{"formula": "AgBa2GaO4", "sg": "I-42m", "xc": "ML-GW (G0W0 from HSE06)", "estimated Eg^dir [eV]": 4.3}